Rough figures, taken from calculations and perturbed at random

wurtzite aluminum nitride [P6_3mc, #186], Mg-on-Al substitution paired with a B-on-Al substitution (Mg_Al–B_Al); approximate HSE; E_b (isolated defects minus complex) for E_F at the VBM: 0.26 eV
ferroelectric orthorhombic hafnia, O vacancy defect paired with a La-on-Hf substitution (Vac_O–La_Hf); approximate HSE; E_b (isolated defects minus complex) for E_F at the CBM: 0.46 eV
ordered zinc blende SiGe, Sn_i diffusion, q=0; approximate r²SCAN; migration barrier in all three dimensions: 1.14 eV
GaP [F-43m], C migration by the interstitial mechanism, zinc-blende, charge +2; approximate r²SCAN; migration barrier in all three dimensions: 1.36 eV